Estimates, from a fitted model

ML-estimated bandgap [eV]
Li2WSO6: 4.47
Fm-3m Ti1.92Bi2Pb0.08O7: 3.07
CsPbBr2.71Cl0.29: 2.38
Eu2CaSi1.6Ge0.4O7: 2.75
Rb2VSi3O9: 2.93
La8Sb2O15: 3.57
BaCu6PS5: 1.97
tetragonal Zr0.4Sn0.6O2 (P42/nmc, No. 137): 4.49
K3CrAu6C6: 1.87
Ge0.92Sn0.08S: 1.53
Lu0.28Ho0.72VO4: 3.68
CuIn0.77Al0.23Se2: 1.25
AgLuS2: 2.56
In0.82Sb1.18Te0.3: 0.28
HgCd3Te4: 0.77
HgCo2Se3: 0.62
LiI0.9Br0.1: 5.84
La1.9Y0.1ZnPdO6: 1.73
Ca2Ge2H4Cl4O5: 5.34
PrW0.04Ta2.96O9: 3.77
K2Mn0.05Ti0.95O3: 3.15
tetragonal CeV2SbO8 (I41/amd, No. 141): 1.81
K2SeI6: 1.32
YAgSe2: 1.86